Learned estimates of DFT results for possibly hypothetical materials (not simulated directly)

With ML-DFT (r2SCAN), we obtain for the amorphous Al₂O₃–PtV interface (remark: a learned potential made the glass) a unrelaxed work of separation of 2.1 J/m².
With ML-DFT (r2SCAN), we obtain for the amorphous ZrO₂–Rh₃Hf interface (remark: a learned potential made the glass) a unrelaxed work of separation of 2.6 J/m².
With ML-DFT (r2SCAN), we obtain for Au3Lu on amorphous ZrO2 (remark: a learned potential made the glass) a unrelaxed work of separation of 2.1 J/m².
Calculations on largely disordered ScW on amorphous Al2O3 with ML-DFT (r2SCAN) (remark: a learned potential made the glass) yield a unrelaxed work of separation of 4.4 J/m².
Calculations on the amorphous Al₂O₃–Tc₃Ta interface with ML-DFT (r2SCAN) (remark: a learned potential made the glass) yield a unrelaxed work of separation of 2.4 J/m².
Calculations on the amorphous SiO₂–crystalline Ta₃ZrC₄ interface with ML-DFT (r2SCAN) (remark: a learned potential made the glass) yield a unrelaxed work of separation of 1.0 J/m².
With ML-DFT (r2SCAN), we obtain for GaSr on amorphous HfSiO4 (remark: a learned potential made the glass) a unrelaxed work of separation of 2.1 J/m².
Calculations on the amorphous Al₂O₃–crystalline Mo₃ZrC₄ interface, with 2 O/nm² at the interface with ML-DFT (r2SCAN) (remark: a learned potential made the glass) yield a unrelaxed work of separation of 2.5 J/m².
With ML-DFT (r2SCAN), we obtain for the amorphous ZrO₂–crystalline Ta₃MoN₄ interface (remark: a learned potential made the glass) a unrelaxed work of separation of 1.4 J/m².
With ML-DFT (r2SCAN), we obtain for the amorphous SiO₂–Ru₃Y interface (remark: a learned potential made the glass) a unrelaxed work of separation of 1.9 J/m².
Calculations on the amorphous HfO₂–crystalline IrMo interface with ML-DFT (r2SCAN) (remark: a learned potential made the glass) yield a unrelaxed work of separation of 2.8 J/m².
With ML-DFT (r2SCAN), we obtain for the amorphous ZrO₂–crystalline ZnNb interface (remark: a learned potential made the glass) a unrelaxed work of separation of 2.8 J/m².
Calculations on the amorphous ZrO₂–La₃Au interface, with 7 O/nm² at the interface with ML-DFT (r2SCAN) (remark: a learned potential made the glass) yield a unrelaxed work of separation of 4.0 J/m².
Calculations on the amorphous ZrO₂–W₃Si interface with ML-DFT (r2SCAN) (remark: a learned potential made the glass) yield a unrelaxed work of separation of 2.2 J/m².
Calculations on the amorphous SiO₂–La interface with ML-DFT (r2SCAN) (remark: a learned potential made the glass) yield a unrelaxed work of separation of 3.0 J/m².
With ML-DFT (r2SCAN), we obtain for the amorphous ZrO₂–crystalline OsTiN₂ interface, with 7 O/nm² at the interface (remark: a learned potential made the glass) a unrelaxed work of separation of 4.2 J/m².
Calculations on the amorphous Al₂O₃–crystalline TiPt interface, with 4.5 O/nm² at the interface with ML-DFT (r2SCAN) (remark: a learned potential made the glass) yield a unrelaxed work of separation of 3.0 J/m².
Calculations on the amorphous Al₂O₃–Cr₃Ru interface with ML-DFT (r2SCAN) (remark: a learned potential made the glass) yield a unrelaxed work of separation of 2.3 J/m².
Calculations on the amorphous ZrO₂–crystalline Ti₃Ir interface with ML-DFT (r2SCAN) (remark: a learned potential made the glass) yield a unrelaxed work of separation of 4.7 J/m².
Calculations on the amorphous HfSiO₄–crystalline Zr₃Mg interface, with 2 O/nm² at the interface with ML-DFT (r2SCAN) (remark: a learned potential made the glass) yield a unrelaxed work of separation of 2.5 J/m².
With ML-DFT (r2SCAN), we obtain for the amorphous ZrO₂–largely disordered La interface (remark: a learned potential made the glass) a unrelaxed work of separation of 4.2 J/m².
Calculations on the amorphous ZrO₂–crystalline Au₃Ni interface, with 4.5 O/nm² at the interface with ML-DFT (r2SCAN) (remark: a learned potential made the glass) yield a unrelaxed work of separation of 2.3 J/m².
Calculations on crystalline Zr3WN4 on amorphous Al2O3 with ML-DFT (r2SCAN) (remark: a learned potential made the glass) yield a unrelaxed work of separation of 1.2 J/m².
With ML-DFT (r2SCAN), we obtain for the amorphous HfO₂–Ba₃Ca interface (remark: a learned potential made the glass) a unrelaxed work of separation of 2.5 J/m².
Calculations on the amorphous HfO₂–Pd₃Ru interface with ML-DFT (r2SCAN) (remark: a learned potential made the glass) yield a unrelaxed work of separation of 1.3 J/m².
With ML-DFT (r2SCAN), we obtain for the amorphous HfO₂–CrRu interface (remark: a learned potential made the glass) a unrelaxed work of separation of 2.6 J/m².
With ML-DFT (r2SCAN), we obtain for crystalline Hf3Nb on amorphous Al2O3 (remark: a learned potential made the glass) a unrelaxed work of separation of 4.1 J/m².
Calculations on the amorphous Al₂O₃–crystalline Tc₃Zr interface with ML-DFT (r2SCAN) (remark: a learned potential made the glass) yield a unrelaxed work of separation of 3.1 J/m².
Calculations on crystalline MoC on amorphous SiO2 with ML-DFT (r2SCAN) (remark: a learned potential made the glass) yield a unrelaxed work of separation of 0.7 J/m².
Calculations on the amorphous HfSiO₄–BeHf interface with ML-DFT (r2SCAN) (remark: a learned potential made the glass) yield a unrelaxed work of separation of 2.9 J/m².
With ML-DFT (r2SCAN), we obtain for TaSc on amorphous Al2O3 (remark: a learned potential made the glass) a unrelaxed work of separation of 4.1 J/m².
Calculations on the amorphous Al₂O₃–crystalline Mo₃WC₄ interface, with 2 O/nm² at the interface with ML-DFT (r2SCAN) (remark: a learned potential made the glass) yield a unrelaxed work of separation of 1.9 J/m².